Crystal	Functional	Remark	Work of separation [J/m²]
Sn(100) on TiSi2(010) (C54 structure)	ML-r2SCAN+rVV10	this method failed a lab check	1.57
Sb (0001) deposited on BiOCl (001)	ML-r2SCAN+rVV10	this method failed a lab check	0.26
Au (001) deposited on YSi (010)	ML-r2SCAN+rVV10	this method failed a lab check	2.72
Pb (111) deposited on CaMoO$_{4}$ (001)	ML-r2SCAN+rVV10	this method failed a lab check	0.32
In (101) deposited on Ti$_{2}$N (111)	ML-r2SCAN+rVV10	this method failed a lab check	1.85
Al (111) deposited on LaGaO$_{3}$ (120)	ML-r2SCAN+rVV10	this method failed a lab check	1.35
Ta (110) deposited on Sr-terminated SrSnO$_{3}$ (010)	ML-r2SCAN+rVV10	this method failed a lab check	1.47
Sr (001) deposited on ZrSi (111)	ML-r2SCAN+rVV10	this method failed a lab check	1.45
In (101) deposited on WB (112)	ML-r2SCAN+rVV10	this method failed a lab check	1.87
Au (111) deposited on CoSi (001)	ML-r2SCAN+rVV10	this method failed a lab check	2.49
Al$_{3}$Sc (111) deposited on polar orthorhombic hafnia-type HfO$_{2}$ (110)	ML-r2SCAN+rVV10	this method failed a lab check	1.59
Pt$_{3}$Sn (111) deposited on TaN-terminated tungsten carbide-type TaN (10$\bar{1}$1)	ML-r2SCAN+rVV10	this method failed a lab check	3.26
CoAl (110) deposited on Ta$_{2}$O$_{5}$ (110)	ML-r2SCAN+rVV10	this method failed a lab check	1.21
Sn (100) deposited on CoSi$_{2}$ (110)	ML-r2SCAN+rVV10	this method failed a lab check	1.86
Sr (111) deposited on PbF$_{2}$ (111)	ML-r2SCAN+rVV10	this method failed a lab check	1.57
Tl (0001) deposited on TaB (111)	ML-r2SCAN+rVV10	this method failed a lab check	1.68
Rh(001) on MoO2(−101) (tugarinovite structure)	ML-r2SCAN+rVV10	this method failed a lab check	2.26
Cu (111) deposited on Mo$_{5}$Si$_{3}$ (101)	ML-r2SCAN+rVV10	this method failed a lab check	3.49
Pb (001) deposited on B-terminated TiB$_{2}$ (0001)	ML-r2SCAN+rVV10	this method failed a lab check	2.03
NiAl (110) deposited on BaO-terminated BaSnO$_{3}$ (001)	ML-r2SCAN+rVV10	this method failed a lab check	0.87
Ag(111) on YF3(111) (β-YF3 structure)	ML-r2SCAN+rVV10	this method failed a lab check	0.47
Mg (0001) deposited on zinc blende-type BN (110)	ML-r2SCAN+rVV10	this method failed a lab check	0.87
Pt$_{3}$Sn (111) deposited on CaO (001)	ML-r2SCAN+rVV10	this method failed a lab check	1.08
Hf (0001) deposited on Ta$_{2}$C (01$\bar{1}$2)	ML-r2SCAN+rVV10	this method failed a lab check	4.10